Task: estimate the ML-r2SCAN shifted to the HSE06 gap result for tetragonal AgZn<sub>2</sub>GaO<sub>4</sub> (space group No. 121).
Answer: refractive index at 589 nm (across c) 2.19

Q: What does ML-r2SCAN+rVV10 shifted to the HSE06 gap give for rhombohedral KIr<sub>2</sub>Se<sub>3</sub> (space group No. 166)?
A: The refractive index at 589 nm (across c) is 4.17.

Q: What does ML-r2SCAN+U+rVV10 shifted to the HSE06 gap give for rhombohedral Tl<sub>3</sub>VBr<sub>6</sub> (space group No. 167)?
A: The refractive index at 589 nm (across c) is 2.24.

Q: What does ML-r2SCAN+U shifted to the HSE06 gap give for rhombohedral Sc<sub>2</sub>CrGeO<sub>6</sub> (space group No. 146)?
A: The refractive index at 589 nm (across c) is 2.14.